Properties predicted by machine learning for materials that may not exist (not simulated directly)

[an ML model of a dielectric-dependent hybrid with spin–orbit coupling] Ba0.5Pb0.5Zr0.5Ti0.5O3/LaSc0.75Ga0.25O3 interface on BaSnO3(001) (remark: this method failed a lab check): conduction band offset ΔE_c (positive if lower in Ba0.5Pb0.5Zr0.5Ti0.5O3) = 2.1 eV
[an ML model of a dielectric-dependent hybrid with spin–orbit coupling] CaHfO3/PbHf0.75Ti0.25O3 on PrScO3(001) (remark: this method failed a lab check): conduction band offset ΔE_c (positive if lower in CaHfO3) = -2.1 eV
[an ML model of a dielectric-dependent hybrid with spin–orbit coupling] LaIn0.25Sc0.75O3/BaZrO3 interface on LaScO3(001) (remark: this method failed a lab check): conduction band offset ΔE_c (positive if lower in LaSc0.75In0.25O3) = -1.6 eV
[an ML model of a dielectric-dependent hybrid with spin–orbit coupling] Sr0.5Pb0.5Hf0.75Ge0.25O3/CaSnO3 on SrHfO3(001) (remark: this method failed a lab check): conduction band offset ΔE_c (positive if lower in Sr0.5Pb0.5Hf0.75Ge0.25O3) = -1.3 eV
[an ML model of a dielectric-dependent hybrid with spin–orbit coupling] Ba0.5Pb0.5Ti0.75Ge0.25O3/SrGeO3 interface on Ba0.5Pb0.5GeO3(001) (remark: this method failed a lab check): conduction band offset ΔE_c (positive if lower in Ba0.5Pb0.5Ti0.75Ge0.25O3) = -1.2 eV
[an ML model of a dielectric-dependent hybrid with spin–orbit coupling] β-Al1.5In0.25Ga0.25O3/β-Al1.25Ga0.75O3 on β-AlGaO3(001) (remark: this method failed a lab check): conduction band offset ΔE_c (positive if lower in β-Al1.5In0.25Ga0.25O3) = 0.3 eV
[an ML model of a dielectric-dependent hybrid with spin–orbit coupling] YInO3/PbTiO3 interface on CaZr0.5Ge0.5O3(001) (remark: this method failed a lab check): conduction band offset ΔE_c (positive if lower in YInO3) = -1.6 eV
[an ML model of a dielectric-dependent hybrid with spin–orbit coupling] KNbO3/YIn0.75Lu0.25O3 on KNbO3(001) (remark: this method failed a lab check): conduction band offset ΔE_c (positive if lower in KNbO3) = 2.4 eV
[an ML model of a dielectric-dependent hybrid with spin–orbit coupling] PbTiO3/SrSn0.5Zr0.5O3 interface on CaTiO3(001) (remark: this method failed a lab check): conduction band offset ΔE_c (positive if lower in PbTiO3) = 2.7 eV
[an ML model of a dielectric-dependent hybrid with spin–orbit coupling] NaSb0.5Ta0.5O3/SrTi0.75Zr0.25O3 interface on LaAl0.25Sc0.75O3(001) (remark: this method failed a lab check): conduction band offset ΔE_c (positive if lower in NaTa0.5Sb0.5O3) = -0.6 eV
[an ML model of a dielectric-dependent hybrid with spin–orbit coupling] β-In0.25Ga1.75O3/β-Al0.5In0.5GaO3 on β-Al0.25In0.5Ga1.25O3(−201) (remark: this method failed a lab check): conduction band offset ΔE_c (positive if lower in β-In0.25Ga1.75O3) = 0.2 eV
[an ML model of a dielectric-dependent hybrid with spin–orbit coupling] β-AlGaO3/β-Ga2O3 interface on β-Al0.5Ga1.5O3(001) (remark: this method failed a lab check): conduction band offset ΔE_c (positive if lower in β-AlGaO3) = -0.9 eV
[an ML model of a dielectric-dependent hybrid with spin–orbit coupling] SrGe0.75Ti0.25O3/LaY0.5Al0.5O3 interface on LaScO3(001) (remark: this method failed a lab check): conduction band offset ΔE_c (positive if lower in SrTi0.25Ge0.75O3) = 2.9 eV
[an ML model of a dielectric-dependent hybrid with spin–orbit coupling] SrTiO3/KNb0.5Sb0.5O3 on SrTiO3(001) (remark: this method failed a lab check): conduction band offset ΔE_c (positive if lower in SrTiO3) = 0.7 eV
[an ML model of a dielectric-dependent hybrid with spin–orbit coupling] β-Al0.75In0.25GaO3/β-Al0.5In0.25Ga1.25O3 on β-Al0.5Ga1.5O3(001) (remark: this method failed a lab check): conduction band offset ΔE_c (positive if lower in β-Al0.75In0.25GaO3) = -0.3 eV
[an ML model of a dielectric-dependent hybrid with spin–orbit coupling] β-Al0.75In0.5Ga0.75O3/β-AlGaO3 interface on β-Al0.5In0.25Ga1.25O3(−201) (remark: this method failed a lab check): conduction band offset ΔE_c (positive if lower in β-Al0.75In0.5Ga0.75O3) = 0.6 eV
[an ML model of a dielectric-dependent hybrid with spin–orbit coupling] PbGe0.75Hf0.25O3/Y0.5La0.5ScO3 interface on Sr0.5Pb0.5Zr0.25Ti0.75O3(001) (remark: this method failed a lab check): conduction band offset ΔE_c (positive if lower in PbHf0.25Ge0.75O3) = 2.6 eV
[an ML model of a dielectric-dependent hybrid with spin–orbit coupling] β-Al1.5In0.5O3/β-Al1.25In0.5Ga0.25O3 on β-Al0.75Ga1.25O3(−201) (remark: this method failed a lab check): conduction band offset ΔE_c (positive if lower in β-Al1.5In0.5O3) = -0.4 eV
[an ML model of a dielectric-dependent hybrid with spin–orbit coupling] β-Al0.75In0.25GaO3/β-Al0.25In0.5Ga1.25O3 on β-Ga2O3(001) (remark: this method failed a lab check): conduction band offset ΔE_c (positive if lower in β-Al0.75In0.25GaO3) = -0.6 eV
[an ML model of a dielectric-dependent hybrid with spin–orbit coupling] SrZrO3/NaNbO3 interface on SrTiO3(001) (remark: this method failed a lab check): conduction band offset ΔE_c (positive if lower in SrZrO3) = -2.2 eV
[an ML model of a dielectric-dependent hybrid with spin–orbit coupling] KNbO3/BaSnO3 interface on Ba0.5Ca0.5Zr0.5Hf0.5O3(001) (remark: this method failed a lab check): conduction band offset ΔE_c (positive if lower in KNbO3) = -0.2 eV
[an ML model of a dielectric-dependent hybrid with spin–orbit coupling] Pb0.5Ba0.5SnO3/Sr0.5Ca0.5Zr0.75Ti0.25O3 interface on BaZr0.25Ti0.75O3(001) (remark: this method failed a lab check): conduction band offset ΔE_c (positive if lower in Ba0.5Pb0.5SnO3) = 1.4 eV
[an ML model of a dielectric-dependent hybrid with spin–orbit coupling] BaGe0.5Ti0.5O3/Bi0.5La0.5InO3 interface on SrTiO3(001) (remark: this method failed a lab check): conduction band offset ΔE_c (positive if lower in BaTi0.5Ge0.5O3) = 0.4 eV
[an ML model of a dielectric-dependent hybrid with spin–orbit coupling] KTaO3/KTa0.25Nb0.75O3 on Sr0.5Pb0.5Hf0.75Sn0.25O3(001) (remark: this method failed a lab check): conduction band offset ΔE_c (positive if lower in KTaO3) = -0.6 eV
[an ML model of a dielectric-dependent hybrid with spin–orbit coupling] β-Al0.75Ga1.25O3/β-Al1.5In0.25Ga0.25O3 on β-Al0.25Ga1.75O3(001) (remark: this method failed a lab check): conduction band offset ΔE_c (positive if lower in β-Al0.75Ga1.25O3) = 0.2 eV
[an ML model of a dielectric-dependent hybrid with spin–orbit coupling] BaGe0.25Ti0.75O3/BiGaO3 interface on LaGaO3(001) (remark: this method failed a lab check): conduction band offset ΔE_c (positive if lower in BaTi0.75Ge0.25O3) = 0.7 eV
[an ML model of a dielectric-dependent hybrid with spin–orbit coupling] SrZrO3/La0.5Bi0.5Ga0.25Sc0.75O3 interface on PrScO3(001) (remark: this method failed a lab check): conduction band offset ΔE_c (positive if lower in SrZrO3) = -0.8 eV
[an ML model of a dielectric-dependent hybrid with spin–orbit coupling] YScO3/SrSnO3 on PbSnO3(001) (remark: this method failed a lab check): conduction band offset ΔE_c (positive if lower in YScO3) = -2.9 eV
[an ML model of a dielectric-dependent hybrid with spin–orbit coupling] LaY0.5Al0.5O3/BaZrO3 interface on BaZrO3(001) (remark: this method failed a lab check): conduction band offset ΔE_c (positive if lower in LaAl0.5Y0.5O3) = -1.5 eV
[an ML model of a dielectric-dependent hybrid with spin–orbit coupling] La0.5Bi0.5Al0.75Sc0.25O3/NaSbO3 interface on SrTiO3(001) (remark: this method failed a lab check): conduction band offset ΔE_c (positive if lower in La0.5Bi0.5Al0.75Sc0.25O3) = -2.0 eV
[an ML model of a dielectric-dependent hybrid with spin–orbit coupling] Ba0.5Sr0.5Ti0.5Ge0.5O3/YInO3 interface on NaSbO3(001) (remark: this method failed a lab check): conduction band offset ΔE_c (positive if lower in Ba0.5Sr0.5Ti0.5Ge0.5O3) = 0.4 eV
[an ML model of a dielectric-dependent hybrid with spin–orbit coupling] LaAlO3/KTa0.5Sb0.5O3 on PbTiO3(001) (remark: this method failed a lab check): conduction band offset ΔE_c (positive if lower in LaAlO3) = -0.5 eV